Compound	Symmetry	Method	Reflectance (550 nm) [%]
GeIn2LaNi	Pm, no. 6	ML-DFT (r2SCAN)	53.3
nickel iron sulfide (Ni2FeS3)	P2/m, no. 10	ML-DFT (r2SCAN)	49.9